Neural-network predictions for known or invented materials (not simulated directly).

crystal  symmetry  method  bulk modulus [GPa]
Al₂Bi₄In₂S₃  R3̄m  ML-DFT (r2SCAN)  29.6
Ge₄SnTi₅V₆  P2₁/c  ML-DFT (r2SCAN)  141
C₇GeSi₆  R3  ML-DFT (r2SCAN)  225
Li4In4Ti2Ta4WO25  P1  ML-DFT (r2SCAN)  152